Q: What does ML-r²SCAN with HSE06's shift give for glassy Ge15Sb8Se6Te71 (remark: a learned potential made the glass; this method failed a lab check)?
A: The predicted E_g (Tauc) is 0.6 eV.